Surrogate-model predictions

[ML-predicted r²SCAN+rVV10] film of RuAl(100) on V(111): work of separation = 7.1 J m⁻²
[ML-predicted r²SCAN+rVV10] film of GeSe(100) on Mg2Si(111): work of separation = 0.66 J m⁻²